Crystal & Space group & Case & Functional & Work function Φ [eV] \\
\hline
Bi2 Pt3 Sn1 & Cmcm & (001) surface & ML-r2SCAN+rVV10 & 4.4 \\